formula	symmetry	method	elastic shear modulus [GPa]
Pt8Pb	P-31m, trigonal	ML-r2SCAN meta-GGA	38.7
Ti3PtFe4	P4/mmm	ML-r2SCAN meta-GGA	59
Ra3InO	Pm-3m, cubic	ML-r²SCAN+rVV10	15.2
K2U3O8(IO3)4	R3, rhombohedral	ML-r2SCAN meta-GGA	17.8
YNi2Cu	R-3m, rhombohedral	ML-r2SCAN meta-GGA	52
TiIr2	Pnma, orthorhombic	ML-r2SCAN meta-GGA	129
GeTe2F12	Pnnm	ML-r2SCAN meta-GGA	7.7
NaCo(SeO4)F·2H2O	P21/m, monoclinic	ML-r²SCAN+U	20.5
RhMg3Sn4	P2/m, monoclinic	ML-r2SCAN meta-GGA	19.2
HfOS	Pmn21, orthorhombic	ML-r²SCAN+rVV10	67
Ba4UN4	C2/m	ML-r2SCAN meta-GGA	15.4
Y4Ca2O9	P-421c, tetragonal	ML-r²SCAN+U	60
Mo5B2C4	P63/mmc, hexagonal	ML-r2SCAN meta-GGA	228
Ru2ScSi	Fm-3m	ML-r²SCAN+rVV10	93
Y6Cu2Ag	Immm, orthorhombic	ML-r2SCAN meta-GGA	22.2
ScNbCo3B3	P6/mmm	ML-r2SCAN meta-GGA	153
Os3Pt	Pmmn, orthorhombic	ML-r²SCAN+rVV10	200
Sc4Ag2ZnGa	R-3m, rhombohedral	ML-r2SCAN meta-GGA	39.3
Nb6Ga2As	P-62m, hexagonal	ML-r2SCAN meta-GGA	85
LuTlSeS	P21, monoclinic	ML-r2SCAN meta-GGA	22.7
Sr2La4P3O2	I4/mmm, tetragonal	ML-r²SCAN+rVV10	40.1
MnFeGe2	P6/mmm, hexagonal	ML-r2SCAN meta-GGA	71
Ta16Al3B3AsC2	P-42m, tetragonal	ML-r2SCAN meta-GGA	134
BiPS3	P21/c, monoclinic	ML-r²SCAN+D4	15.1
Sr2LaGe13Pd12Rh2	P-42m, tetragonal	ML-r2SCAN meta-GGA	36.4
Al13Ag3	Fd-3m, cubic	ML-r2SCAN meta-GGA	39.5
Gd2Ir2Zn	Immm, orthorhombic	ML-r2SCAN meta-GGA	38.4
Ba8Pd3Cd	R-3m, rhombohedral	ML-r²SCAN+rVV10	5.7
La10In3Te3	P-62m, hexagonal	ML-r²SCAN+rVV10	25.4
Mg3Te2Se	Imm2	ML-r²SCAN+rVV10	14.6
CsNa3TiNb2TeO12	C2/m, monoclinic	ML-r2SCAN meta-GGA	75
Ca9V4Sb5	P-4m2, tetragonal	ML-r2SCAN meta-GGA	29.0